Approximate values from a learned model:

W (110) in contact with NaCl (110) (rock salt type) by ML-r2SCAN+rVV10 with HSE06 band edges -> Schottky barrier height for electrons 2.11 eV
Fe (110) in contact with Li2CO3 (001) (zabuyelite type) by ML-r2SCAN+rVV10 with HSE06 band edges -> Schottky barrier height for electrons 3.53 eV
Ni (111) in contact with Ta2O5 (110) (B-type pentoxide type) by ML-r2SCAN+rVV10 with HSE06 band edges -> Schottky barrier height for electrons 1.87 eV
Au (111) in contact with Mg-terminated KMgF3 (001) (cubic perovskite type) by ML-r2SCAN+rVV10 with HSE06 band edges -> Schottky barrier height for electrons 5.48 eV
Ir (001) in contact with PbO (001) (litharge type) by ML-r2SCAN+rVV10 with HSE06 band edges -> Schottky barrier height for electrons 0.89 eV
Pd(001) on B2O3(01−11) (trigonal boria structure) by ML-r2SCAN+rVV10 with HSE06 band edges -> Schottky barrier height for electrons 3.62 eV
Ca(001) on GaN(11−20) (wurtzite structure) by ML-r2SCAN+rVV10 with HSE06 band edges -> Schottky barrier height for electrons 1.05 eV
TiN (001) in contact with SrHfO3 (001) (orthorhombic perovskite type) by ML-r2SCAN+rVV10 with HSE06 band edges -> Schottky barrier height for electrons 1.29 eV
TiAl (101) in contact with SiO2 (001) (α-cristobalite structure) by ML-r2SCAN+rVV10 with HSE06 band edges -> Schottky barrier height for electrons 2.76 eV
Bi (0001) in contact with YF3 (001) (β-YF3 type) by ML-r2SCAN+rVV10 with HSE06 band edges -> Schottky barrier height for electrons 4.44 eV
Be (0001) in contact with CdF2 (111) (fluorite type) by ML-r2SCAN+rVV10 with HSE06 band edges -> Schottky barrier height for electrons 0.36 eV
Co(0001) on CaTiO3(100) (orthorhombic perovskite structure) by ML-r2SCAN+rVV10 with HSE06 band edges -> Schottky barrier height for electrons 0.17 eV
Cu (001) in contact with Li2CO3 (001) (zabuyelite type) by ML-r2SCAN+rVV10 with HSE06 band edges -> Schottky barrier height for electrons 3.72 eV
TiAl(101) on YTaO4(−111) (M′-fergusonite structure) by ML-r2SCAN+rVV10 with HSE06 band edges -> Schottky barrier height for electrons 1.32 eV
Ni(111) on MoO3(100) (molybdite structure) by ML-r2SCAN+rVV10 with HSE06 band edges -> Schottky barrier height for electrons 0.36 eV
Pt (001) in contact with BaO-terminated BaTiO3 (001) (cubic perovskite type) by ML-r2SCAN+rVV10 with HSE06 band edges -> Schottky barrier height for electrons 1.92 eV
Pt3Sn(111) on YOF(0001) (rhombohedral oxyfluoride structure) by ML-r2SCAN+rVV10 with HSE06 band edges -> Schottky barrier height for electrons 3.85 eV
Zn(0001) on TiO2(101) (anatase structure) by ML-r2SCAN+rVV10 with HSE06 band edges -> Schottky barrier height for electrons 0.17 eV
AgMg(110) on LaScO3(100) (orthorhombic perovskite structure) by ML-r2SCAN+rVV10 with HSE06 band edges -> Schottky barrier height for electrons 1.85 eV
K(110) on NaTaO3(001) (orthorhombic perovskite structure) by ML-r2SCAN+rVV10 with HSE06 band edges -> Schottky barrier height for electrons -0.22 eV
Bi (0001) in contact with BaO (001) (rock salt type) by ML-r2SCAN+rVV10 with HSE06 band edges -> Schottky barrier height for electrons 1.91 eV
Ta (110) in contact with Y2O3 (110) (bixbyite type) by ML-r2SCAN+rVV10 with HSE06 band edges -> Schottky barrier height for electrons 1.52 eV
Hf (0001) in contact with Ta2O5 (111) (B-type pentoxide type) by ML-r2SCAN+rVV10 with HSE06 band edges -> Schottky barrier height for electrons 0.55 eV
Pt(001) on Si-ended La2SiO5(010) (X1 oxyorthosilicate structure) by ML-r2SCAN+rVV10 with HSE06 band edges -> Schottky barrier height for electrons 3.15 eV